These calculated values have been blurred a little, so none is exact

Calculations on substitutional iron on the gallium site neighboring substitutional oxygen on the nitrogen site in wurtzite gallium nitride with approximate HSE06 yield a binding energy Eb (EF at the CBM, energy cost of separating the pair) of 0.81 eV. With approximate HSE06, we obtain for substitutional lanthanum on the aluminum site neighboring substitutional lanthanum on the aluminum site in alpha-alumina a (0/-1) level relative to the valence band maximum of 7.63 eV. Calculations on substitutional aluminum on the zirconium site neighboring substitutional silicon on the zirconium site in monoclinic zirconia with approximate HSE06 (remark: the host may rearrange around Al_Zr–Si_Zr(+2); the host may rearrange around Al_Zr(+1)) yield a binding energy Eb (Al_Zr• + Si_Zr• -> (Al_Zr–Si_Zr)••, energy cost of separating the pair) of 1.3 eV. With approximate HSE06, we obtain for Sc on Al's site next to interstitial N in wurtzite AlN (space group P63mc) a binding energy Eb (Sc_Al× + Nᵢ• -> (Sc_Al–Nᵢ)•, energy cost of separating the pair) of -0.15 eV. Calculations on O on C's site next to O on C's site in C (space group Fd-3m) with approximate HSE06 yield a (0/-1) level relative to the valence band maximum of 4.31 eV. Calculations on C on Si's site next to S on O's site in alpha-quartz SiO2 (space group P3221) with approximate HSE06 (remark: C_Si–S_O can rearrange into a lower defect) yield a (0/-1) level relative to the valence band maximum of 7.97 eV. Calculations on O on As's site next to a vacancy of As in zinc-blende AlAs (space group F-43m) with approximate HSE06 (remark: the host may rearrange around O_As–v_As(0); the host may rearrange around O_As–v_As(-1); O_As–v_As can rearrange into a lower defect) yield a (0/-1) level's depth below the conduction band minimum of 0.4 eV. With approximate HSE06, we obtain for interstitial H next to interstitial O in HfO2 (space group Pca21) a (+2/+1) level relative to the valence band maximum of 0.71 eV.